Surrogate-model predictions

| compound | system | method | remark | thermodynamic charge transition level (+1/0) from the valence band [eV] |
|---|---|---|---|---|
| m-HfO2 | Ca on Hf's site next to Ca on Hf's site | ML-estimated HSE06 | shallow levels aren't counted | 0.34 |